# Machine-learning estimates for possibly hypothetical materials (not calculations)

* WN (0001) (P-6m2) deposited on GaF3 (01-12) (R-3c): ML-r2SCAN+rVV10 (remark: this method failed a lab check) separation work 1.82 J m⁻²
* W5Si3 (101) (I4/mcm) deposited on AlGaN2 (010) (Pmc21) [wurtzite (10-10)]: ML-r2SCAN+rVV10 (remark: this method failed a lab check) separation work 2.83 J m⁻²
* P63/mmc Be(0001) on Pnma NdGaO3(110): ML-r2SCAN+rVV10 (remark: this method failed a lab check) separation work 1.54 J m⁻²
* NbFeSb (110) (F-43m) deposited on TiC (100) (Fm-3m): ML-r2SCAN+rVV10 (remark: this method failed a lab check) separation work 2.66 J m⁻²
* I4/mmm Tb2O2Te(103) on P42/mnm SnO2(110): ML-r2SCAN+rVV10 (remark: this method failed a lab check) separation work 1.48 J m⁻²
* PrN (100) (Fm-3m) deposited on ThO2 (110) (Fm-3m): ML-r2SCAN+rVV10 (remark: this method failed a lab check) separation work 1.22 J m⁻²
* Fm-3m Pt(111) on F-43m AlP(110): ML-r2SCAN+rVV10 (remark: this method failed a lab check) separation work 2.96 J m⁻²
* Al (100) (Fm-3m) deposited on InGaP2 (112) (P-4m2) [zincblende (110)]: ML-r2SCAN+rVV10 (remark: this method failed a lab check) separation work 1.09 J m⁻²
* Pnma MoO3(100) on Fm-3m Cu(100): ML-r2SCAN+rVV10 (remark: this method failed a lab check) separation work 1.22 J m⁻²
* SnF4 (001) (I4/mmm) deposited on OsAs2 (001) (Pnnm): ML-r2SCAN+rVV10 (remark: this method failed a lab check) separation work 0.65 J m⁻²
* Rh2P (111) (Fm-3m) deposited on SrTiO3 (100) (Pm-3m): ML-r2SCAN+rVV10 (remark: this method failed a lab check) separation work 1.41 J m⁻²
* Ti8C5 (01-12) (R-3m) deposited on CsF (100) (Fm-3m), fit 2: ML-r2SCAN+rVV10 (remark: this method failed a lab check) separation work 0.82 J m⁻²